formula  space group  system  theory  remark  transition level ε(0/1-) measured from the VBM [eV]
Cd$_4$AlPTe$_4$  I$\bar{4}$  substitutional C on the P site  ML-r2SCAN with HSE06 band edges  further charges may be stable  0.08